a-Lu$_{0.36}$Mg$_{0.3}$Hf$_{0.17}$Al$_{0.17}$O$_x$ / ML-r2SCAN+rVV10 (remark: a learned potential made the glass) / volumetric mass density: 6.94 g/cm³
a-In$_{0.57}$Sn$_{0.24}$W$_{0.12}$Mg$_{0.07}$O$_x$ / ML-r2SCAN+rVV10 (remark: a learned potential made the glass) / volumetric mass density: 6.71 g/cm³
a-Ni–W–N (63 at.% Ni, 28 at.% W and 9 at.% N) / ML-r2SCAN (remark: a learned potential made the glass) / volumetric mass density: 12.66 g/cm³
a-Sr$_{0.56}$Ti$_{0.32}$La$_{0.12}$O$_x$ / ML-r2SCAN+rVV10 (remark: a learned potential made the glass) / volumetric mass density: 4.49 g/cm³